Estimated by a model fitted to DFT

- orthorhombic Ta₅B₆(010) deposited on hexagonal ZnO(101̄0): ML-r2SCAN+rVV10 (remark: this method failed a lab check: work of separation) work of separation 2.05 J/m²
- cubic Au(100) deposited on cubic Ir(100): ML-r2SCAN+rVV10 work of separation 3.47 J/m²
- orthorhombic PtSi(101) deposited on tetragonal Ta₃B₂(100): ML-r2SCAN+rVV10 work of separation 3.92 J/m²
- tetragonal Ag₂ZnSnS₄(110) deposited on trigonal ZrS₂(0001): ML-r2SCAN+rVV10 work of separation 0.3 J/m²
- cubic LaNi₂(111) deposited on hexagonal BN(0001): ML-r2SCAN+rVV10 (remark: this method failed a lab check: work of separation) work of separation 0.7 J/m²
- hexagonal Nb₅N₆(0001) deposited on hexagonal HfB₂(0001): ML-r2SCAN+rVV10 work of separation 3.21 J/m²
- cubic LaMg₃(100) deposited on tetragonal HfO₂(001): ML-r2SCAN+rVV10 (remark: this method failed a lab check: work of separation) work of separation 1.69 J/m²
- hexagonal Zr₃Al₃C₅(0001) deposited on cubic YAg(111): ML-r2SCAN+rVV10 work of separation 2.37 J/m²
- Nb₂O₅(110)–Zr(0001) interface: ML-r2SCAN+rVV10 (remark: this method failed a lab check: a work of adhesion's change between two substrates) work of separation 3.28 J/m²
- cubic PdCu₃(110) deposited on cubic HfRu(110): ML-r2SCAN+rVV10 work of separation 4.06 J/m²
- hexagonal MoTe₂(0001) deposited on hexagonal CuScO₂(112̄2): ML-r2SCAN+rVV10 work of separation 0.45 J/m²
- cubic YZn(111) deposited on cubic CsBr(100): ML-r2SCAN+rVV10 (remark: this method failed a lab check: work of separation) work of separation 0.54 J/m²
- hexagonal Nb₃Se₄(112̄0) deposited on hexagonal CdSe(101̄0): ML-r2SCAN+rVV10 (remark: this method failed a lab check: work of separation) work of separation 0.55 J/m²
- orthorhombic GdAlO₃(001) deposited on monoclinic InNbO₄(010): ML-r2SCAN+rVV10 work of separation 1.73 J/m²
- cubic ScPt₃(100) deposited on orthorhombic ZnSiN₂(010): ML-r2SCAN+rVV10 (remark: this method failed a lab check: work of separation) work of separation 2.47 J/m²
- hexagonal Pd₂Si(101̄0) deposited on cubic NiMnSb(111): ML-r2SCAN+rVV10 work of separation 3.37 J/m²
- cubic PrPt₂(100) deposited on cubic Rh(110): ML-r2SCAN+rVV10 work of separation 4.34 J/m²
- trigonal PtTe₂(0001) deposited on trigonal Ti₆O(101̄0): ML-r2SCAN+rVV10 work of separation 2.6 J/m²
- hexagonal WC(101̄0) deposited on cubic La(111): ML-r2SCAN+rVV10 work of separation 3.86 J/m²
- cubic Rh(110) deposited on tetragonal HgCdTe₂(100) [zincblende (110)]: ML-r2SCAN+rVV10 (remark: this method failed a lab check: work of separation) work of separation 2.39 J/m²
- trigonal SnS₂(0001) deposited on cubic Xe(110): ML-r2SCAN+rVV10 work of separation 0.12 J/m²
- hexagonal Ti₃Se₄(101̄0) deposited on cubic Cs₂PtCl₆(110): ML-r2SCAN+rVV10 (remark: this method failed a lab check: work of separation) work of separation 1.17 J/m²
- orthorhombic CaAg(001) deposited on cubic ScAl₃(100): ML-r2SCAN+rVV10 work of separation 2.02 J/m²
- cubic PdAs₂(100) deposited on tetragonal CuAu(001): ML-r2SCAN+rVV10 work of separation 2.5 J/m²